Surrogate-model predictions

compound & theory & remark & W_sep [J m⁻²] \\
\hline
Cs2SnCl6(110) [Fm-3m]/Ba3MgNb2O9(11-20) [P-3m1] interface & ML-predicted r²SCAN+rVV10 & - & 0.61 \\
NiGe(101) [Pnma]/TaN(11-20) [P-6m2] interface & ML-predicted r²SCAN+rVV10 & - & 3.21 \\
NdHg(110) [Pm-3m]/NaH(100) [Fm-3m] interface & ML-predicted r²SCAN+rVV10 & this method failed a lab check: work of separation & 0.61 \\
HfTe2(0001) [P-3m1]/NbAs(103) [I4_1md] interface & ML-predicted r²SCAN+rVV10 & - & 0.49 \\